# ML estimates for known or invented materials (not calculations)

| formula | symmetry | functional | opaque-surface solar absorptance α_sol [%] |
|---|---|---|---|
| Sr2TiRh3 | P4/mmm | ML-r2SCAN | 43.7 |
| Mg2AlBi2 | Cmc21 | ML-r2SCAN | 45.0 |
| Lu3GaO | Cmcm | ML-r2SCAN | 50.0 |
| V12CoSi4P3N6 | P3m1 | ML-r2SCAN | 40.0 |